Estimated by a model fitted to DFT

Calculations on WC(11-20)/SbI3(0001) with ML-estimated r2SCAN+rVV10 (remark: this method failed a lab check: work of separation) yield a separation work of 1.11 J/m2.
Calculations on Ca(111) on top of MoO2(100) (tugarinovite structure) with ML-estimated r2SCAN+rVV10 (remark: this method has passed no lab check, and failed one on pairs that react) yield an ideal work of separation (W_sep) of 2.55 J/m2.
With ML-estimated r2SCAN+rVV10, we obtain for I4/mmm ZrAl3(101) on I4/m Ti5Se4(100) a separation work of 1.28 J/m2.
Calculations on Bi2Te3(0001)/Er2O2Se(0001) with ML-estimated r2SCAN+rVV10 yield a separation work of 0.29 J/m2.
With ML-estimated r2SCAN+rVV10, we obtain for P63/mmc Cd(10-10) on Pm-3m CuAu3(100) a separation work of 2.22 J/m2.
With ML-estimated r2SCAN+rVV10, we obtain for RuAl(100)/La2BiO2(101) a separation work of 2.59 J/m2.
With ML-estimated r2SCAN+rVV10, we obtain for Pm-3n W(100) on Pbcn CaNb2O6(010) (remark: this method failed a lab check: work of separation) a separation work of 2.41 J/m2.
With ML-estimated r2SCAN+rVV10, we obtain for Ti2AlC(0001)/WB(001) a separation work of 5.44 J/m2.
Calculations on SrIn2P2(0001)/c-BN(110) with ML-estimated r2SCAN+rVV10 yield a separation work of 0.96 J/m2.
With ML-estimated r2SCAN+rVV10, we obtain for CsGeI3(11-20)/Rb2P3(111) a separation work of 0.36 J/m2.
With ML-estimated r2SCAN+rVV10, we obtain for LaSe(100)/Au(111) a separation work of 1.99 J/m2.
Calculations on FeAl6(100)/TaNi2(001) with ML-estimated r2SCAN+rVV10 yield a separation work of 4.2 J/m2.
Calculations on I4/mmm ZrH2(112) on Pnma TiSi(210) with ML-estimated r2SCAN+rVV10 yield a separation work of 2.4 J/m2.
With ML-estimated r2SCAN+rVV10, we obtain for LaSb(100)/WS2(0001) (remark: this method failed a lab check: work of separation) a separation work of 0.39 J/m2.
With ML-estimated r2SCAN+rVV10, we obtain for SrPd2(100)/BaNbO3(100) a separation work of 1.78 J/m2.
Calculations on Ni3Ge(100)/Ni(111) with ML-estimated r2SCAN+rVV10 yield a separation work of 4.65 J/m2.